# Approximate values from a learned model for known or invented materials

We ran ML-r2SCAN on VTa2Mo in F-43m and found that its average elastic wave velocity v_m is 2.50 km s⁻¹.
We ran ML-r2SCAN on calcium aluminum pentahydride in No. 33 (300 K) and found that its lattice thermal conductivity at a grain size of 100 nm is 3.34 W/(m K).
When CsTbGeS4 in No. 4 is calculated with ML-r2SCAN+rVV10 (remark: 4f levels left out), the estimated change in the smallest direct energy gap per unit volumetric strain is 1.01 eV.
We ran ML-r2SCAN on Cs2Na4H3Br3 in No. 5 and found that its m_e* (DOS) is 0.72 m₀.
We ran ML-r2SCAN shifted to the HSE06 gap on LaYF6 in No. 225 and found that its index of refraction at 589 nm is 1.37.
When a neutral Co vacancy in Tb8Co3IrO4 in R-3m (Co-rich) is calculated with ML-r2SCAN+rVV10, the defect formation energy (no ionic relaxation) is 0.84 eV.
When Cs2Cr2GeTe6 in No. 12 is calculated with ML-r2SCAN+rVV10 shifted to the HSE06 gap, the index of refraction at 589 nm is 3.17.
We ran ML-r2SCAN on Cr2CuAs2 in No. 194 and found that its estimated SOC-corrected band gap is 0.00 eV.
We ran ML-r2SCAN on a-HfCuP (atomic ratio Hf:Cu:P = 83:6:11) (remark: a learned potential made the glass) and found that its CN_avg is 12.0.
When Cs2NaP in P63/mmc is calculated with ML-r2SCAN+rVV10 shifted to the HSE06 gap, the estimated absorption threshold measured from the band-gap energy is 0.304 eV.
We ran ML-r2SCAN on Y6Pt5Au in No. 71 and found that its smallest principal Drude plasma energy ħω_p is 5.83 eV.
When FrHgF3 in No. 186 is calculated with ML-r2SCAN shifted to the HSE06 gap, the direct absorption onset at α = 1 μm⁻¹ is 4.37 eV.